Surrogate-model predictions

Pd3B (001) grown on HgCdTe2 (100) [zincblende (110)] by ML-r2SCAN+rVV10 (remark: this method failed a lab check: work of separation) → work of interfacial separation 1.31 J m-2
La (001) bonded to Ta2C (0001) by ML-r2SCAN+rVV10 (remark: this method has passed no lab check, and failed one on pairs that react) → work of separation (WoS) 2.95 J m-2
Mo5Si3 (101) grown on Te2O5 (001) by ML-r2SCAN+rVV10 (remark: this method failed a lab check: work of separation) → work of interfacial separation 2.36 J m-2
TiSe (10-10) grown on ScSb (100) by ML-r2SCAN+rVV10 → work of interfacial separation 0.46 J m-2
Fm-3m PrH2(110) on P213 RhSi(110) by ML-r2SCAN+rVV10 → work of interfacial separation 1.97 J m-2
MgAu (100) grown on Ho2O2Se (0001) by ML-r2SCAN+rVV10 (remark: this method failed a lab check: work of separation) → work of interfacial separation 1.38 J m-2
RbF (100) grown on SnTe (100) by ML-r2SCAN+rVV10 → work of interfacial separation 0.25 J m-2
P63/mmc PtSb(10-10) on Pm-3m Ti3AlC(100) by ML-r2SCAN+rVV10 → work of interfacial separation 2.44 J m-2